Estimated by a model fitted to DFT

formula, space group, case, theory, result
β-Si3N4, P63/m, single Sn atom replacing Si adjacent to an extra N atom between lattice sites, ML-estimated HSE06, energy released by the reaction Sn_Si(0) + N_i(-3) → Sn_Si–N_i(-3) 0.57 eV
bixbyite Y2O3, -, Se_O substitution paired with Sn on the Y site, ML-HSE06, energy gain upon Se_O(0) + Sn_Y(-1) → Se_O–Sn_Y(-1) 0.82 eV
polar orthorhombic HfO2, -, complex of B on the Hf site and Te at an O site, estimated HSE06, binding energy (positive if they attract) (B_Hf(+1) + Te_O(+6) → B_Hf–Te_O(+7)) 4.73 eV
Si-I, -, Nb on Si's site next to Se on Si's site, estimated HSE06, binding energy in the neutral charge state 1.16 eV
BN, F-43m, nearest-neighbour configuration of a single N vacancy and the Y_B substitutional defect, ML-estimated HSE06, neutral complex dissociation energy 3.78 eV
wurtzite GaN, P63mc, complex of a vacancy on the Ga site and a N interstitial, ML-HSE06, neutral binding energy 4.8 eV
Si2N2O, Cmc21, first-neighbour pair formed by Te on the N sublattice and an extra Co atom between lattice sites, ML-estimated HSE06, binding energy (positive if they attract) (between neutral defects) 1.97 eV
4H-SiC, -, nearest-neighbor pair of Sn replacing a C atom and a Br atom occupying a C site, ML-predicted HSE06, "complex binding energy, Br_C(+1) + Sn_C(0) → Br_C–Sn_C(+1) 0.08 eV"
α-Al2O3, -, Cl replacing an O atom next to substitutional Na on the Al sublattice, ML-estimated HSE06, binding energy (positive if they attract) (Fermi level at the conduction band's bottom) 0.94 eV
diamond, -, F interstitial paired with Sn occupying one C site at nearest-neighbour distance, ML-predicted HSE06, binding energy (positive if they attract) (between neutral defects) 1.04 eV
diamond-cubic Ge, Fd-3m, Na_i interstitial beside Ga in place of one Ge atom, estimated HSE06, "complex binding energy, Ga_Ge(-1) + Na_i(+1) → Ga_Ge–Na_i(0) 0.4 eV"
zinc-blende ZnTe, -, vacancy left by a missing Te atom and one Ta atom in place of a host Zn atom side by side, ML-predicted HSE06, binding energy when E_F lies at the valence band's top -0.54 eV
hexagonal GeO2, -, first-neighbour pair formed by a single C interstitial and the Ni interstitial, ML-estimated HSE06, binding energy (positive if they attract) (between neutral defects) 1.21 eV
molybdenite (MoS2), P63/mmc, N_i defect directly beside Y at a site normally held by Mo, surrogate HSE06, "binding energy, neutral complex from neutral partners 1.64 eV"
wurtzite AlN, -, As on N's site next to Zr on Al's site, ML-estimated HSE06, "complex binding energy, As_N(0) + Zr_Al(+1) → As_N–Zr_Al(+1) 0.13 eV"
monoclinic ZrO2, -, Nb on Zr's site next to Nb on Zr's site, surrogate HSE06, pair binding energy at total charge +2 -0.08 eV